ML-r²SCAN+rVV10 predicts that FrGeCl3 [R3m, No. 160] has an electron effective mass of 0.44 m0. ML-r²SCAN predicts that HfO2 covered by NbTc (remark: a learned potential made the glass; this method failed a lab check) has an effective work function of the metal on the dielectric of 3.86 eV. ML-r²SCAN gives MgZn2Te6 [P6422, No. 181] a hole mass of 0.62 m0. ML-r²SCAN gives Mg19.8Si13.4Sr12.9O42.6N11.3 glass (remark: a learned potential made the glass) a predicted band gap including tail states of 2.78 eV. ML-r²SCAN predicts that TaW5Mo6 [Immm, No. 71] has a plasma frequency ω_p of 6.90 eV. ML-r²SCAN+rVV10 gives C14H14AgN5O2 [P2/c, No. 13] a G of 6.4 GPa. ML-GW (G₀W₀@r²SCAN) predicts that K8Cu2S4ReO20(AsO4) [P1] has a predicted VBM–CBM gap of 3.79 eV. ML-r²SCAN with HSE06 band edges predicts that V3Sb on ZnO(10-10) (remark: this method failed a lab check) has a Schottky barrier height for electrons of -0.20 eV. ML-r²SCAN+rVV10 gives CuAu(101) on VB(111) (CrB structure) (remark: this method failed a lab check) a W_sep of 3.16 J/m2. ML-r²SCAN+rVV10 predicts that copper aluminum ditelluride [P21, No. 4] (temperature: 300) has a κ_L (avg., isotopically pure, 300 K, r2SCAN-BTE) of 2.93 W/m·K. ML-GGA-PBEsol gives NiIr5Ga6 [I-4m2, No. 119] a bulk resistivity at room temperature of 12.4 micro-ohm cm. ML-r²SCAN+rVV10 gives Zn-doped HfO2 glass (15 cation % Zn) (remark: a learned potential made the glass) a material density of 9.16 g/cc.